Compound, Space group, Case, Functional, Result
Th7Pd8, Fm-3m, -, ML-r2SCAN meta-GGA, cohesive energy 5.75 eV/atom
Hf5Zn11, P4mm, -, ML-r2SCAN meta-GGA, minimum plasma frequency 2.06 eV
NH3CeO7S, P41, -, ML-r2SCAN+U, electron DOS mass mde 35 m0
Rb6IrAu5Sb4, P2/m, -, ML-r2SCAN+rVV10, magnetic polarization J 0.005 T
HfNiSi, Pnma, (100) facet, ML-r2SCAN meta-GGA, direction-averaged surface stress (tensile positive) 0.80 N/m
C2H6N4O4INa, Fdd2, 300 K, ML-r2SCAN+rVV10, tunnelling contribution as a percentage of thermal conductivity 36.0
Fe5Zn, Cmmm, -, ML-r2SCAN meta-GGA, average interband ε₂ between 800 and 2500 nm 32.2
Pm-3m CsCl(110) on Imm2 SrSi6N8(100), -, -, ML-r2SCAN+rVV10, interface dipole potential -2.34 eV